Machine-learning estimates, not calculations

| Crystal | Theory | Remark | Work of separation [J/m^2] |
|---|---|---|---|
| TbMg(100) on MoO$_{3}$(100) | ML-estimated r²SCAN+rVV10 | this method failed a lab check: work of separation | 5.35 |
| TiSe$_{2}$(0001) on cubic GeTe(111) | ML-estimated r²SCAN+rVV10 | this method failed a lab check: work of separation | 0.37 |
| CuAl$_{2}$(211) on Sc$_{2}$C(10$\bar{1}$0) | ML-estimated r²SCAN+rVV10 | - | 2.59 |
| BeSiN$_{2}$(010) on hexagonal GaN(10$\bar{1}$0) | ML-estimated r²SCAN+rVV10 | - | 2.24 |
| LaMg$_{3}$(100) on Si(100) | ML-estimated r²SCAN+rVV10 | this method failed a lab check: work of separation | 2.62 |
| YbIn(100) on SrCN$_{2}$(01$\bar{1}$2) | ML-estimated r²SCAN+rVV10 | this method failed a lab check: work of separation | 0.78 |
| Fd-3m ZrMo2(110) on Fm-3m SnTe(100) | ML-estimated r²SCAN+rVV10 | this method failed a lab check: work of separation | 3.18 |
| Li$_{3}$PO$_{4}$(100) on Ba$_{3}$P$_{4}$(010) | ML-estimated r²SCAN+rVV10 | - | 0.4 |